Estimates, from a fitted model

Columns: ML-estimated bulk modulus B [GPa]; ML-estimated thermal conductivity [W/(m K)]; ML-estimated atomic volume Ω [Å³/atom]; ML-estimated θ_D [K]; ML-estimated rigidity modulus [GPa]
K1.4Na0.6MgC2O6: 56 2.1 12.04 462 30.2
Cu6In5 (C2/c): 85 65 17.09 254 35.0
Zn0.06Cd0.94In2S4: 78 2.9 22.6 244 24.0
Ni2KO3: 72 5.8 13.36 357 32.9
Zn2BeNaF7: 58 2.2 11.72 379 26.4
Ag2B: 113 53 13.74 259 35.9
SeF4: 10.8 1.3 15.68 184 7.0
Ir2CuO6 (P42/mnm): 238 15 10.54 411 71
Sn8ZrO4: 53 8 21.3 210 21.7
Sc4CuB2O10: 158 5.0 10.37 594 67
V1.96Mn0.04Al20.2: 88 19 16.58 438 46.1
FeH2: 117 21 6.18 640 71
CrO3Rb3: 32.3 1.1 21.5 225 13.6
Mo2Lu5S12: 76 2.1 20.3 285 38.2
Pt4Ta5P4: 238 6.0 14.95 282 83
Ti2V2O9 (Cc): 68 3.4 13.66 451 38.0
PbC2: 97 32 15.30 294 56
TiCa2Si2O8: 98 2.4 12.36 526 41.7
Ni2As: 165 14 12.21 298 38.3
W3Nb: 272 130 16.27 361 129
AgMgO2: 121 9 11.26 424 59
Co2Tm2Br4O15: 50.0 1.7 14.38 291 25.0
NiPrSbO: 88 4.6 18.75 246 35.0
Hf2InPt2: 173 16 18.85 238 63